Estimates for ideal, clean interfaces

Pt(100) deposited on BeO(101̄0) by estimated r2SCAN+rVV10 (remark: this method failed a lab check: work of separation) -> work of interfacial separation 1.33 J/m2
P63/mmc Ru(0001) on Pm-3m HfIr3(100) by estimated r2SCAN+rVV10 -> work of interfacial separation 5.51 J/m2
Ag₂BaSnSe₄(001) deposited on Sb₂Te₃(0001) by estimated r2SCAN+rVV10 -> work of interfacial separation 0.26 J/m2
Si-ended W₅Si₃(110) (W5Si3 type) with a Cu₃Au(111) overlayer by estimated r2SCAN+rVV10 (remark: this method has passed no lab check, and failed one on pairs that react) -> work of separation (WoS) 2.71 J/m2
Ti₆Ge₅(011) deposited on rhombohedral Ga₂O₃(101̄1) by estimated r2SCAN+rVV10 (remark: this method failed a lab check: work of separation) -> work of interfacial separation 2.65 J/m2
La(111) on TaN(10−10) (tungsten carbide structure) by estimated r2SCAN+rVV10 (remark: this method has passed no lab check, and failed one on pairs that react) -> work of separation (WoS) 2.71 J/m2
Pmmn Ag3Sn(001) on Immm CsS(101) by estimated r2SCAN+rVV10 (remark: this method failed a lab check: work of separation) -> work of interfacial separation 0.42 J/m2
RhSi(110) deposited on ScGe(010) by estimated r2SCAN+rVV10 -> work of interfacial separation 2.24 J/m2
I4/mcm Cr5B3(101) on Pca21 CoAsS(010) by estimated r2SCAN+rVV10 (remark: this method failed a lab check: work of separation) -> work of interfacial separation 3.09 J/m2
SrMg(110) deposited on Fe(100) by estimated r2SCAN+rVV10 -> work of interfacial separation 2.02 J/m2
P63/mmc Hf(10-11) on Fm-3m PtIn2(110) by estimated r2SCAN+rVV10 -> work of interfacial separation 2.99 J/m2
BiOBr(001) deposited on SrZnF₄(001) by estimated r2SCAN+rVV10 -> work of interfacial separation 0.46 J/m2
RuB₂(110) deposited on Zr₂InN(0001) by estimated r2SCAN+rVV10 -> work of interfacial separation 5.29 J/m2
Ta₂Se₃(101̄) deposited on Sb₂Se₃(100) by estimated r2SCAN+rVV10 (remark: this method failed a lab check: work of separation) -> work of interfacial separation 0.27 J/m2
P-6m2 MoP(10-10) on R-3m NaInSe2(10-11) by estimated r2SCAN+rVV10 (remark: this method failed a lab check: work of separation) -> work of interfacial separation 0.52 J/m2
Ca₂Ge(001) deposited on AgScSe₂(101̄2) by estimated r2SCAN+rVV10 -> work of interfacial separation 1.2 J/m2